# Properties predicted by machine learning for possibly hypothetical materials

When PtIrAlSe2S3 (C2221) is calculated with ML-r2SCAN+rVV10, the mean sound speed is 2.6 km/s. When Mn9Nb3Cr4Ag8 (Fmm2) is calculated with ML-DFT (r2SCAN), the mean sound speed is 2.7 km/s. We ran ML-DFT (r2SCAN) on Hf2YbC3 (I4/mmm) and found that its mean sound speed is 3.7 km/s. When ordered W0.5Mo0.5O2 (Immm) is calculated with ML-r2SCAN+U, the mean sound speed is 4.1 km/s. When SnZn5MgC2N2 (P4/nmm) is calculated with ML-DFT (r2SCAN), the mean sound speed is 3.5 km/s. When TcMnBaP2 (P63mc) is calculated with ML-DFT (r2SCAN), the mean sound speed is 2.9 km/s. When Hg5K2OF11 (Fddd) is calculated with ML-DFT (r2SCAN), the mean sound speed is 1.5 km/s. We ran ML-r2SCAN+rVV10 on GaB3As4 (I-42m) and found that its mean sound speed is 4.8 km/s. We ran ML-DFT (r2SCAN) on Pd4Sr2GeP3 (P3m1) and found that its mean sound speed is 2.6 km/s. When H14C12Br3O2 (C2/c) is calculated with ML-r2SCAN+rVV10, the mean sound speed is 1.8 km/s. We ran ML-DFT (r2SCAN) on La5MgZn6 (Immm) and found that its mean sound speed is 2.1 km/s. When Ti3Pt4O20 (P-1) is calculated with ML-DFT (r2SCAN), the mean sound speed is 2.6 km/s.